## Si3P4 (P-43m, cubic)
ML-r2SCAN results
isotope-pure κph at room temperature, averaged over directions (BTE, r2SCAN): 38 W m⁻¹ K⁻¹

## K7AgPd9Se2S12 (Fmmm, orthorhombic), temperature: 300 K
ML-r2SCAN+rVV10 results
κL (isotopically pure): 0.9 W m⁻¹ K⁻¹